Estimates, from a fitted model

ML-estimated Debye temperature [kelvin]:
Li3Sm2Ge5 is 316
TaNbNC is 568
BaBe13 is 833
Tb4B3AsPd10 is 262
PdIn2 is 224
Ti3In0.62Ga0.38 is 384
Ca0.88Nb3O0.38N3.62 is 534
HfGaSi is 365
SrZnAsF [P4/nmm] is 324
Ga2AgTe2P3O15 is 361
TaCo is 334
SrPt4Si0.05Ge11.95 is 195
TaTiC is 390
SrCo12Rh4 is 382
Ru0.773Ge0.25Sb is 280
Al13Ca [Fm-3c] is 435